ML-r²SCAN+rVV10 with HSE06 band edges predicts that the monolayer α-In2Se3 (octahedral In down)/Ir(100) interface (remark: this method failed a lab check) has an electron barrier of 0.0 eV.